# Values estimated by a neural network for real and hypothetical materials (not first-principles results)

compound & space group & system & theory & remark & result \\
\hline
YAg2SnS4 & P2/m, No. 10 & - & ML-DFT (r2SCAN) & - & bulk modulus (K) 72 GPa \\
amorphous Ta–Al–Se (11 at.% Ta, 8 at.% Al and 81 at.% Se) & - & - & ML-r²SCAN+rVV10 & a learned potential made the glass & avg. bond length 2.401 Å \\
TlFeSn2F8 & P-1, No. 2 & - & ML-r²SCAN+U and HSE06 & - & total infrared intensity 3813 km/mol \\
C5HBrYN3Se & P2_1/c, No. 14 & - & ML-r²SCAN+rVV10 & - & me* along c 3.3 m₀ \\
Ca2SrSn2O7 & I4/mmm & - & ML-DFT (r2SCAN) & - & bulk modulus (K) 142 GPa \\
MgZrSn2Au2S6 & P-1, No. 2 & - & ML-DFT (r2SCAN) & - & lateral contraction ratio ν 0.289 \\
Mg2IrH5 & P4/nmm, No. 129 & - & ML-DFT (r2SCAN) & - & electron Fröhlich parameter αe 1.62 \\
BiMnPbO6 & P4_2nm, No. 102 & - & ML-DFT (r2SCAN) & - & lateral contraction ratio ν 0.334 \\
Sc2Hf2O5Te2 & I4/mmm, No. 139 & - & ML-DFT (r2SCAN) & - & r²SCAN energy gap without spin-orbit interaction 0.91 eV \\
Ca3ZnTe4 & P-43m, No. 215 & neutral vacancy on the Zn sublattice (V_Zn), Zn-rich regime & ML-r²SCAN+rVV10 & - & unrelaxed defect formation energy 3.30 eV \\
Mn4Pt5 & I4/mmm & - & ML-DFT (r2SCAN) & - & N(EF) 0.403 per eV per atom \\
BiScSe3 & P2_1/m, No. 11 & temp. 300 K & ML-r²SCAN+rVV10 & - & wavenumber below which vibrational modes carry 50% of the heat current 27.3 cm-1 \\